GaNbWO6 (P-421m) | ML-DFT (r2SCAN) | estimated bandgap energy 0.5 eV